Surrogate-model predictions

zinc-blende GaAs (F-43m), S on As's site next to interstitial Cr | estimated DFT-HSE06 (remark: shallow levels aren't counted) | E(2+/+) - E_VBM 0.5 eV
monoclinic HfO2 (P21/c), Lu on Hf's site next to interstitial N | ML-predicted DFT-HSE06 (remark: shallow levels aren't counted) | E(2-/4-) - E_VBM 3.92 eV
InP, selenium-on-phosphorus substitution complexed with a molybdenum-on-indium substitution (Se(P)–Mo(In)) | estimated DFT-HSE06 | complex binding energy (> 0 is attractive) for neutral defects 0.71 eV
InGaZnO4 (P2/m), Li on Zn's site next to Re on Zn's site, an ordered alloy | surrogate DFT-HSE06 | complex binding energy (> 0 is attractive) for neutral defects 2.88 eV
zinc-blende ZnSe (F-43m), Sn on Zn's site next to interstitial H | ML-predicted DFT-HSE06 (remark: shallow levels aren't counted) | E(3+/+) - E_VBM 0.6 eV
α-Al2O3 (R-3c), Li on Al's site next to a vacancy of Al | ML-predicted DFT-HSE06 (remark: shallow levels aren't counted) | E(2+/+) - E_VBM 0.47 eV
AlN, titanium-on-aluminum substitution complexed with a tin-on-aluminum substitution (Ti(Al)–Sn(Al)) | ML-DFT-HSE06 | complex binding energy (> 0 is attractive) for (Sn(Al)–Ti(Al))[2-] from Sn(Al)[-] + Ti(Al)[-] 0.23 eV
rhombohedral LaAlO₃, aluminum interstitial complexed with a carbon-on-aluminum substitution (Alᵢ–C(Al)) | ML-predicted DFT-HSE06 | complex binding energy (> 0 is attractive) for neutral defects 4.94 eV
α-quartz SiO2 (P3221), vacancy of O next to interstitial H | ML-DFT-HSE06 | complex binding energy (> 0 is attractive) for (Va(O)–Hᵢ)[3+] from Va(O)[2+] + Hᵢ[+] -1.32 eV
SnO2 (P42/mnm), Ge migration by the vacancy mechanism, rutile, on Sn's site, paired with a vacancy of Sn, charge -4 | ML-DFT-r2SCAN | migration barrier 2.28 eV
3C-SiC, sulfur-on-carbon substitution complexed with a palladium-on-silicon substitution (S(C)–Pd(Si)) | estimated DFT-HSE06 | complex binding energy (> 0 is attractive) for neutral defects 4.14 eV
rhombohedral LiTaO₃, antimony interstitial migration, 5+ charge state | surrogate DFT-HSE06 | migration barrier 3.79 eV